ML-r2SCAN shifted to the HSE06 gap gives Ca3C3Se (space group #156) a refractive index n_c at 589 nm of 2.8.

ML-r2SCAN+rVV10 shifted to the HSE06 gap gives RbCsSn2Br6 (space group R3) a refractive index n_c at 589 nm of 2.3.

ML-r2SCAN shifted to the HSE06 gap predicts that NpS(AsS4) (space group C2/c) has a refractive index n_c at 589 nm of 2.7.

ML-r2SCAN shifted to the HSE06 gap predicts that FrF2 (space group I4/mmm) has a refractive index n_c at 589 nm of 1.9.

ML-r2SCAN shifted to the HSE06 gap predicts that Mg4SnSi (space group #166) has a refractive index n_c at 589 nm of 5.0.

ML-r2SCAN+rVV10 shifted to the HSE06 gap predicts that MgAu2O12 (space group #2) has a refractive index n_c at 589 nm of 2.1.

ML-r2SCAN shifted to the HSE06 gap gives AsBiTeO6 (space group #149) a refractive index n_c at 589 nm of 2.4.

ML-r2SCAN+rVV10 shifted to the HSE06 gap gives YSeI (space group Pmmn) a refractive index n_c at 589 nm of 2.3.

ML-r2SCAN shifted to the HSE06 gap gives NdBiP2O8 (space group I-4m2) a refractive index n_c at 589 nm of 1.9.

ML-r2SCAN+U shifted to the HSE06 gap gives AcPaW2O8 (space group I-4) a refractive index n_c at 589 nm of 2.5.

ML-r2SCAN shifted to the HSE06 gap predicts that Ba2LiIBr8 (space group #71) has a refractive index n_c at 589 nm of 2.4.

ML-r2SCAN+U shifted to the HSE06 gap predicts that SrBi3Ga3TiO12 (space group R3) has a refractive index n_c at 589 nm of 2.3.